Estimates for ideal, clean interfaces

Crystal; Functional; Remark; Work of separation [J/m²]
cubic Cu (110)/tetragonal TaNi2 (112) interface; ML-estimated r²SCAN+rVV10; -; 3.87
hexagonal YSi2 (10-10)/orthorhombic PbBr2 (001) interface; ML-estimated r²SCAN+rVV10; this method failed a lab check: work of separation; 0.37
cubic Ag (100)/monoclinic In6S7 (001) interface; ML-estimated r²SCAN+rVV10; this method failed a lab check: work of separation; 0.95
cubic HoHg (100)/orthorhombic ZnSiN2 (100) interface; ML-estimated r²SCAN+rVV10; this method failed a lab check: work of separation; 2.92
monoclinic TaSe3 (10-1)/cubic LaTe (100) interface; ML-estimated r²SCAN+rVV10; -; 1.12
cubic Au (110)/rhombohedral RbErS2 (0001) interface; ML-estimated r²SCAN+rVV10; this method failed a lab check: work of separation; 0.43
cubic Ni3Ge (100)/tetragonal InGaSb2 (100) [zincblende (110)] interface; ML-estimated r²SCAN+rVV10; this method failed a lab check: work of separation; 2.9
monoclinic Sr2Ru3O10 (100)/hexagonal MoP (10-11) interface; ML-estimated r²SCAN+rVV10; -; 2.1
cubic HfRu (111)/cubic Co2MnSi (111) interface; ML-estimated r²SCAN+rVV10; -; 4.4
tetragonal Pt2Si (112)/cubic TbAs (100) interface; ML-estimated r²SCAN+rVV10; -; 1.85
Zr (0001) on top of TiC (110) (rock salt type); ML-estimated r²SCAN+rVV10; this method has passed no lab check, and failed one on pairs that react; 4.97
Pnma Nb2C(011) on Fd-3m Ti2C(111); ML-estimated r²SCAN+rVV10; -; 4.13
cubic YNi2 (111)/monoclinic GdNbO4 (010) interface; ML-estimated r²SCAN+rVV10; this method failed a lab check: work of separation; 1.85
P-6m2 WC(10-10) on I4/mcm Ta2B(001); ML-estimated r²SCAN+rVV10; -; 6.18
orthorhombic SnS (100)/orthorhombic V2MoO8 (010) interface; ML-estimated r²SCAN+rVV10; -; 0.77
cubic ScNiSb (110)/tetragonal CdGeAs2 (101) interface; ML-estimated r²SCAN+rVV10; -; 1.28
tetragonal MoSi2 (101)/cubic MgAu (100) interface; ML-estimated r²SCAN+rVV10; -; 2.48
hexagonal Mg (10-10)/tetragonal TiGa3 (112) interface; ML-estimated r²SCAN+rVV10; -; 1.73
Fd-3m PrMg2(111) on Pmmn Cu3Al(100); ML-estimated r²SCAN+rVV10; -; 2.33
R-3m Sr3P2O8(01-12) on I-42m NiSi3P4(102); ML-estimated r²SCAN+rVV10; -; 0.85
tetragonal HfH2 (112)/cubic Mo3Ge (100) interface; ML-estimated r²SCAN+rVV10; -; 4.06
Sr (001) on top of MgB2 (10−11) (aluminium diboride type); ML-estimated r²SCAN+rVV10; this method has passed no lab check, and failed one on pairs that react; 1.55
Al3Sc (111) on top of Y2Si2O7 (111) (thortveitite type); ML-estimated r²SCAN+rVV10; this method failed a lab check: a work of adhesion's change between two substrates; 0.98
I4/mmm TiGa3(101) on Pnma NiGe(001); ML-estimated r²SCAN+rVV10; -; 2.76